Surrogate-model predictions

Q: What does ML-HSE06 give for a C-for-Zr substitution next to a Na-for-Zr substitution (CZr–NaZr) in monoclinic zirconia (remark: shallow levels aren't counted)?
A: The transition level above valence band (+1/0) is 0.79 eV.

Q: What does estimated HSE06 give for a Nb-for-Hf substitution next to a Ti-for-Hf substitution (NbHf–TiHf) in o-hafnium oxide [No. 29] (remark: shallow levels aren't counted)?
A: The transition level above valence band (-3/-4) is 5.85 eV.

Task: estimate the ML-estimated HSE06 result for a Be-for-Al substitution next to a La vacancy defect (BeAl–VLa) in rhombohedral perovskite lanthanum aluminate (remark: shallow levels aren't counted).
Answer: transition level above valence band (-1/-2) 0.85 eV

Task: estimate the estimated HSE06 result for a Be-for-Si substitution next to the Na interstitial (Be_Si–Na_i) in α-quartz silica (remark: shallow levels aren't counted).
Answer: transition level above valence band (0/-1) 1.95 eV

Q: What does ML-predicted HSE06 give for a Cu-for-In substitution next to a Sn-for-In substitution (CuIn–SnIn) in bixbyite indium oxide [No. 206] (remark: shallow levels aren't counted)?
A: The transition level above valence band (+1/0) is 0.95 eV.

Task: estimate the ML-estimated HSE06 result for a La-for-Al substitution next to the F interstitial (La_Al–F_i) in α-alumina (remark: shallow levels aren't counted).
Answer: transition level above valence band (+2/+1) 0.35 eV

Task: estimate the ML-estimated HSE06 result for a B-for-Mg substitution next to a Hf-for-Mg substitution (BMg–HfMg) in MgO (magnesium oxide) [No. 225] (remark: shallow levels aren't counted).
Answer: transition level above valence band (-1/-2) 6.41 eV

Q: What does ML-predicted HSE06 give for B on Al's site next to La on Al's site in wurtzite AlN [P63mc] (remark: shallow levels aren't counted)?
A: The transition level above valence band (0/-1) is 5.51 eV.

Q: What does ML-estimated HSE06 give for I on Si's site next to S on C's site in 3C-SiC [F-43m] (remark: shallow levels aren't counted)?
A: The transition level above valence band (+3/+2) is 0.92 eV.

Task: estimate the ML-predicted HSE06 result for Te on Sb's site next to Ti on Ga's site in zinc-blende GaSb [F-43m] (remark: shallow levels aren't counted).
Answer: transition level above valence band (+2/0) 0.57 eV

Q: What does surrogate HSE06 give for a Ge-for-Ca substitution next to a S-for-F substitution (GeCa–SF) in fluorite calcium fluoride (remark: shallow levels aren't counted)?
A: The transition level above valence band (+2/+1) is 2.77 eV.

Task: estimate the ML-predicted HSE06 result for a C-for-Si substitution next to a Pt-for-Ge substitution (CSi–PtGe) in zincblende GeSi (an ordered alloy) (remark: shallow levels aren't counted).
Answer: transition level above valence band (-1/-2) 1.09 eV

Q: What does surrogate HSE06 give for As on O's site next to interstitial Na in HfZrO4 [Pc] (an ordered alloy) (remark: shallow levels aren't counted)?
A: The transition level above valence band (+8/+6) is 0.92 eV.

Q: What does surrogate HSE06 give for a vacancy of Ga next to interstitial N in wurtzite GaN [P63mc] (remark: shallow levels aren't counted)?
A: The transition level above valence band (-1/-2) is 2.63 eV.

Task: estimate the estimated HSE06 result for a Fe-for-Si substitution next to a Sn-for-Si substitution (FeSi–SnSi) in β-silicon nitride [No. 176] (remark: shallow levels aren't counted).
Answer: transition level above valence band (-2/-4) 5.01 eV

Q: What does ML-HSE06 give for Al on C's site next to interstitial Cr in C [Fd-3m] (remark: shallow levels aren't counted)?
A: The transition level above valence band (0/-1) is 4.77 eV.